Estimated by a model fitted to DFT

* α-Al2O3, nearest-neighbour configuration of the Li interstitial and interstitial Co: ML-predicted HSE06 (remark: shallow levels aren't counted) 0/-2 level, VBM-referenced 7.9 eV